Ga0.9Si0.1O1.33N0.15/gallium arsenide by ML-r²SCAN with hybrid band edges (remark: a learned potential made the glass; this method failed a lab check) → conduction-edge offset (Ga0.9Si0.1O1.33N0.15 minus GaAs) 0.09 eV